compound, functional, n-type barrier height [eV]
Ni(001) on CaF2(110) (fluorite structure), ML-r2SCAN+rVV10 with HSE06 band edges, 4.1